ML-r²SCAN gives intermetallic Gd3NbSnPd3 in Pm-3m an absolute value of the spin polarization at E_F of 1 %. ML-r2SCAN shifted to the HSE06 gap predicts that rubidium uranium fluoride (Rb2UF8) in I4/mmm has an index of refraction for c-polarized light (589 nm) of 1.6.